- RuCu (space group P-6m2, #187): ML-r2SCAN cohesion energy 4.9 eV/atom
- La₉In₁₉Ru₂Rh₉ (space group Ima2, #46): ML-r2SCAN cohesion energy 4.3 eV/atom
- BaRh₂Ga₂B (space group P4/mmm, #123): ML-r2SCAN cohesion energy 4.7 eV/atom
- GdVH₂I₄ (space group P-6m2, #187): ML-r²SCAN+rVV10 cohesion energy 3.4 eV/atom
- Sr₃Zr₇Ni₁₄Ir₂ (space group C2/m, #12): ML-r²SCAN+rVV10 cohesion energy 5.4 eV/atom
- Sn4O5N2 (space group Cmcm): ML-r2SCAN cohesion energy 4.5 eV/atom
- Mg2Cd3O5 (space group P3m1): ML-r²SCAN+rVV10 cohesion energy 4.0 eV/atom
- ZnSiAsP (space group I212121): ML-r2SCAN cohesion energy 3.4 eV/atom
- Sr3Ca2Zn5Sn5 (space group P-31m): ML-r2SCAN cohesion energy 2.7 eV/atom
- Lu₂Mn₃Ga₂O₁₂ (space group I4₁/acd, #142): ML-r2SCAN cohesion energy 5.6 eV/atom
- CsRbPdF₆ (space group P3m1, #156): ML-r2SCAN cohesion energy 3.5 eV/atom
- Ba₃Nb₂VO₉ (space group P-3m1, #164): ML-r2SCAN cohesion energy 6.5 eV/atom
- PtNbSe₃ (space group Cm, #8): ML-r2SCAN cohesion energy 4.7 eV/atom
- Ti₆Ge₂N (space group I4/mmm, #139): ML-r2SCAN cohesion energy 5.4 eV/atom
- KSnTe2 (space group I4/mcm): ML-r2SCAN cohesion energy 2.8 eV/atom
- Ti₁₇Ru₂₅Rh₆Ge₁₆ (space group I-43m, #217): ML-r2SCAN cohesion energy 5.9 eV/atom
- Hf₂ZrIn₈Rh₄ (space group Cc, #9): ML-r2SCAN cohesion energy 4.5 eV/atom
- YMnAlTlPSe₆ (space group P-1, #2): ML-r²SCAN+rVV10 cohesion energy 4.0 eV/atom
- La₂MoGeO₈ (space group I-4m2, #119): ML-r2SCAN cohesion energy 6.2 eV/atom
- Sn₆BiB₃P₂O₁₈ (space group P1, #1): ML-r2SCAN cohesion energy 5.2 eV/atom
- ordered Cd₀.₂Zn₀.₈Te₀.₈Se₀.₂ (space group Imm2, #44): ML-r2SCAN cohesion energy 2.5 eV/atom
- Hf5Nb3SiIrC6 (space group Imm2): ML-r2SCAN cohesion energy 7.7 eV/atom
- Mg8Zn12B2IrRh2 (space group P-42m): ML-r2SCAN cohesion energy 2.6 eV/atom
- IrNi₈B₂ (space group C2/m, #12): ML-r2SCAN cohesion energy 5.2 eV/atom